# Estimates from a network trained on simulations for real and hypothetical materials (not first-principles results)

amorphous Mo66P26Y8 oxide was studied in ML-r2SCAN+rVV10 (remark: a learned potential made the glass), where its density equals 4.2 g/cm³.